Estimates, from a fitted model

Columns: ML-estimated band gap [eV]; ML-estimated linear thermal expansion coefficient [10⁻⁶/K]
BaTa2V2Se11: 0.38 16
Sr3In2P4: 1.4 12
Pb0.05Sr2.95Er2P4S16: 3.0 13
NaAsMo2S10: 1.7 22
Dy2V4Cu3O16 (Pbcn): 2.0 5.5
Rb3TbCl6: 6.4 32
Ho1.75Ge1.25O4: 3.5 8
In0.15Ga0.85As: 1.2 6.3